# Learned estimates of DFT results for possibly hypothetical materials

La-Ba-Ni compound La<sub>7</sub>BaNi<sub>2</sub> (P4/mbm, tetragonal) by ML-r2SCAN -> formation energy -0.08 eV per atom
Ni<sub>3</sub>Ge<sub>2</sub>Te<sub>4</sub> (Cm, monoclinic) by ML-r2SCAN -> formation energy -0.16 eV per atom
Zr-Cu-Al compound ZrCuAl (Cmcm, orthorhombic), (130) surface plane by ML-r2SCAN+rVV10 -> work function 4.09 eV
magnesium silicon phosphide (I-42d, tetragonal), lithium on the magnesium site by ML-HSE06 (remark: further charges may be stable) -> transition level above valence band (0/-1) 0.22 eV
strontium iron antimonide SrFe<sub>2</sub>Sb<sub>2</sub> (I4/mmm, tetragonal), (103) surface plane by ML-r2SCAN -> work function 3.89 eV
V in Ir at 500 K by ML-r2SCAN -> free energy of segregation to grain boundaries -0.15 eV
Cs2LiCr3F12 (R-3m) by ML-r2SCAN+U -> hole mass 12.9 m_e
Fd-3m SrPd2(111) on R-3c Ga2O3(0001) by ML-r2SCAN+rVV10 with HSE06 band edges (remark: this method failed a lab check) -> electron barrier 0.49 eV
W(110)/B-type pentoxide-structured Ta<sub>2</sub>O<sub>5</sub>(110) interface by ML-r2SCAN+rVV10 (remark: this method failed a lab check) -> work of separation 1.66 J/m²
Cu<sub>2</sub>CdSiSeS<sub>3</sub> (Cm, monoclinic), arsenic on the sulfur site, in the growth that favours it most by ML-r2SCAN with HSE06 band edges (remark: further charges may be stable) -> formation energy with Fermi level in mid gap 0.88 eV
Sn14H19P (P-1) by ML-r2SCAN+rVV10 -> mean electron effective mass 0.54 electron masses
Ca-Cu-Mg compound CaCu<sub>9</sub>Mg<sub>2</sub> (P4/mmm, tetragonal) by ML-r2SCAN -> formation energy -0.01 eV per atom
tantalum (R-3m, rhombohedral), dilute Ag dopant by ML-r2SCAN+rVV10 -> heat of solution from its element 0.97 eV
Co(0001) on LiGaO2(100) (β-NaFeO2 structure) by ML-r2SCAN+rVV10 with HSE06 band edges -> electron barrier 1.72 eV
P42/mnm GeO2(110) on Pa-3 MgSe2(100) by ML-r2SCAN+rVV10 (remark: this method failed a lab check) -> work of separation 0.92 J/m²
amorphous Sn<sub>0.73</sub>Zn<sub>0.23</sub>Hf<sub>0.04</sub>O<sub>1.77</sub> by ML-r2SCAN+rVV10 (remark: a learned potential made the glass) -> density 6.57 g/cm³
TlCu<sub>16</sub>B<sub>15</sub>S<sub>32</sub> (P-4, tetragonal), sulfur vacancy by ML-r2SCAN with HSE06 band edges (remark: further charges may be stable) -> transition level above valence band (0/-1) 1.54 eV
scandium gallium oxide ScGaO<sub>3</sub> (Pnma, orthorhombic) by ML-HSE06 -> electronic permittivity 4.20
palladium dioxide (110) (Cm, monoclinic), from the bulk band edges by ML-r2SCAN -> ionization potential 7.69 eV
Ca<sub>3</sub>Sc<sub>2</sub>SbBr<sub>9</sub> (P-43n, cubic) by ML-r2SCAN+rVV10 -> bulk modulus 24.2 GPa
ThB<sub>2</sub>N (21-34) (R-3m, rhombohedral) by ML-RPBE -> adsorption energy of O by RPBE -2.39 eV
lanthanum palladium silicide La<sub>2</sub>Pd<sub>2</sub>Si (C2/c, monoclinic), (100) surface plane by ML-r2SCAN -> adsorption energy of H by r2SCAN -0.64 eV
YRh2 on Ge(111) by ML-r2SCAN with HSE06 band edges (remark: this method failed a lab check) -> electron barrier 0.47 eV
LaBiS3 (Pnma) by ML-r2SCAN and r2SCAN+rVV10 -> static dielectric constant 36.4